# Output of a DFT surrogate for real and hypothetical materials (not calculations)

Calculations on F10K4O2SbTa (I4mm) with ML-DFT (r2SCAN) yield an electron effective mass of 1.37 m_e.

With ML-r²SCAN+rVV10, we obtain for LaRb3S6Y2 (I-4) an electron effective mass of 0.72 m_e.

With ML-DFT (r2SCAN), we obtain for Lu4Nb3BiO15 (R-3) an electron effective mass of 4.3 m_e.

Calculations on Ga2SiTe (I-42d) with ML-DFT (r2SCAN) yield an electron effective mass of 0.34 m_e.